Estimated by a model fitted to DFT

Mobile interstitial Mo [+3] in zinc-blende ZnSe was studied in ML-r2SCAN, where its migration barrier equals 1.34 eV.
Within ML-estimated r2SCAN, Sb(i), q = +1 in GeO2 (rutile) is found to have a migration barrier of 0.88 eV.